Estimates, from a fitted model

Columns: ML-estimated elastic stiffness constant C11 [GPa]; ML-estimated Young modulus [GPa]; ML-estimated coefficient of thermal expansion [10⁻⁶/K]
Cs2TlBiCl6: 38 21.2 26.9
cubic V0.9Cr0.1 (Im-3m, No. 229): 260 123 8.8
Eu2FeO4: 200 141 9.7
C3Zr2: 410 340 7.5
Er0.2Y0.8: 74 63 9.9
Ni4C (Pm-3m): 290 195 10.6
Cs2ScAgBr6: 38 26.3 27.4
Li3NaCr2S8: 44 30.9 21.7